Neural-network predictions for materials that may not exist (not simulated directly):

formula	symmetry	case	method	remark	result
elemental iron	Im3̄m, no. 229	Sn in dilute solid solution	ML-r2SCAN	-	solution energy relative to the elemental solute 0.87 eV
Cd3 Sn1 Te5	P1, no. 1	-	ML-r2SCAN+rVV10	-	estimated electronic band gap 0.91 eV
O1 Sr1 Te1 Zn1	P3m1, no. 156	-	ML-GW (G0W0 from r2SCAN)	-	estimated electronic band gap 3.28 eV
C₁₀H₁₀BiF₅N₂	P1̄, no. 2	-	ML-r2SCAN+rVV10	-	ΔHf -0.58 eV/atom
RuNi2	Fm-3m	-	ML-r2SCAN	-	rigidity modulus 113 GPa
(100)-oriented Ag1 F12 Nb2 surface	P1̄, no. 2	from the bulk band edges	ML-HSE06	-	ionization potential 10.86 eV
amorphous Si₂₂.₆Al₁₄.₇B₄.₆O₂₆.₂N₃₂	-	-	ML-r2SCAN+rVV10	a learned potential made the glass	Young's modulus 175 GPa
Ca1 F10 Mn2	C2, no. 5	-	ML-r2SCAN+U	-	estimated electronic band gap 2.82 eV